Estimated by a model fitted to DFT

Calculations on Cmcm CrB(111) on R-3m CaUO4(01-12) with surrogate r2SCAN+rVV10 (remark: this method failed a lab check: work of separation) yield an ideal work of separation (W_sep) of 1.6 J/m².
With surrogate r2SCAN+rVV10, we obtain for InSe (0001) (R3m) grown on Na2Se (111) (Fm-3m) an ideal work of separation (W_sep) of 0.2 J/m².
Calculations on Re (10-11) (P63/mmc) grown on WSe2 (0001) (P63/mmc) with surrogate r2SCAN+rVV10 (remark: this method failed a lab check: work of separation) yield an ideal work of separation (W_sep) of 1.2 J/m².
Calculations on Ba3In2O6 (001) (I4/mmm) grown on Sb2Se3 (101) (Pnma) with surrogate r2SCAN+rVV10 yield an ideal work of separation (W_sep) of 0.3 J/m².
Calculations on Li2SiO3 (100) (lithium metasilicate structure) covered by Ir (111) with surrogate r2SCAN+rVV10 (remark: this method failed a lab check: a work of adhesion's change between two substrates) yield a separation work of 0.6 J/m².
With surrogate r2SCAN+rVV10, we obtain for SrWO4 (112) (I41/a) grown on CaWO4 (001) (I41/a) an ideal work of separation (W_sep) of 0.9 J/m².
With surrogate r2SCAN+rVV10, we obtain for BaSiF6 (11-20) (R-3m) grown on Sb2Te2Se (0001) (R-3m) an ideal work of separation (W_sep) of 0.2 J/m².
Calculations on YGe (001) (Cmcm) grown on MoS2 (0001) (P63/mmc) with surrogate r2SCAN+rVV10 (remark: this method failed a lab check: work of separation) yield an ideal work of separation (W_sep) of 0.8 J/m².
With surrogate r2SCAN+rVV10, we obtain for HoMg (100) (Pm-3m) grown on SnO (001) (P4/nmm) (remark: this method failed a lab check: work of separation) an ideal work of separation (W_sep) of 1.6 J/m².
With surrogate r2SCAN+rVV10, we obtain for Sb2Te (0001) (P-3m1) grown on Ca2Si (100) (Pnma) (remark: this method failed a lab check: work of separation) an ideal work of separation (W_sep) of 0.8 J/m².
With surrogate r2SCAN+rVV10, we obtain for Hf5Te4 (110) (I4/m) grown on MnIr (110) (P4/mmm) an ideal work of separation (W_sep) of 2.5 J/m².
With surrogate r2SCAN+rVV10, we obtain for I4/mcm Mo2B(101) on Fd-3m TiW(100) [bcc (100)] an ideal work of separation (W_sep) of 5.3 J/m².
Calculations on Fm-3m Cu(111) on Cmcm Hf3AlN(001) with surrogate r2SCAN+rVV10 yield an ideal work of separation (W_sep) of 3.4 J/m².
With surrogate r2SCAN+rVV10, we obtain for Fm-3m Pd(111) on I4/mmm Ca4Bi2O(001) (remark: this method failed a lab check: work of separation) an ideal work of separation (W_sep) of 2.1 J/m².
With surrogate r2SCAN+rVV10, we obtain for TiRu (110) (Pm-3m) grown on Rb2PbCl6 (110) (Fm-3m) (remark: this method failed a lab check: work of separation) an ideal work of separation (W_sep) of 2.1 J/m².
Calculations on NiCl2 (0001) (R-3m) grown on SiO2 (001) (P41212) with surrogate r2SCAN+rVV10 yield an ideal work of separation (W_sep) of 0.3 J/m².
Calculations on Zr (10-11) (P63/mmc) grown on PdHg (101) (P4/mmm) with surrogate r2SCAN+rVV10 yield an ideal work of separation (W_sep) of 3.2 J/m².
Calculations on TiH2 (101) (I4/mmm) grown on RbBr (110) (Fm-3m) with surrogate r2SCAN+rVV10 (remark: this method failed a lab check: work of separation) yield an ideal work of separation (W_sep) of 0.3 J/m².
With surrogate r2SCAN+rVV10, we obtain for NdCd (111) (Pm-3m) grown on ScAuSn (110) (F-43m) (remark: this method failed a lab check: work of separation) an ideal work of separation (W_sep) of 2.2 J/m².
Calculations on NdHg (111) (Pm-3m) grown on HfS2 (0001) (P-3m1) with surrogate r2SCAN+rVV10 (remark: this method failed a lab check: work of separation) yield an ideal work of separation (W_sep) of 1.5 J/m².
Calculations on Ac (110) (Fm-3m) grown on CaIn2P2 (10-10) (P63/mmc) with surrogate r2SCAN+rVV10 (remark: this method failed a lab check: work of separation) yield an ideal work of separation (W_sep) of 1.5 J/m².
Calculations on Fm-3m YSe(100) on I4/mmm La2BiO2(101) with surrogate r2SCAN+rVV10 yield an ideal work of separation (W_sep) of 1.1 J/m².
With surrogate r2SCAN+rVV10, we obtain for Ni2B (101) (CuAl2 structure) covered by Cd (0001) (remark: this method has passed no lab check, and failed one on pairs that react) a separation work of 2.5 J/m².
Calculations on F-43m HfPdSn(110) on Fm-3m SrCl2(110) with surrogate r2SCAN+rVV10 yield an ideal work of separation (W_sep) of 0.7 J/m².